# ML estimates for possibly hypothetical materials (not calculations)

* AlB2As3 (space group R3): ML-HSEsol high-frequency dielectric constant 9.9
* ThUO4 (space group #123): ML-r2SCANh high-frequency dielectric constant 4.96
* NaLa3GeSe7 (space group #173): ML-r2SCAN high-frequency dielectric constant 7.24
* Mg2AlSbO6 (space group R3): ML-HSE06 high-frequency dielectric constant 3.31